Estimates for ideal, clean interfaces

NdB₆ (111) (Pm3̄m) deposited on SiTe₂ (0001) (P3̄m1) | estimated r²SCAN+rVV10 | work of separation 0.64 J/m²
Ir₂Si (001) (Pnma) deposited on PbTe (100) (Fm3̄m) | estimated r²SCAN+rVV10 (remark: this method failed a lab check: work of separation) | work of separation 1.66 J/m²
TbHg (111) (Pm3̄m) deposited on Mo₃B₂ (100) (P4/mbm) | estimated r²SCAN+rVV10 | work of separation 3.49 J/m²
SrSnO₃ (001) (orthorhombic perovskite structure)/Zr (0001) interface | estimated r²SCAN+rVV10 (remark: this method failed a lab check: a work of adhesion's change between two substrates) | work of separation 4.63 J/m²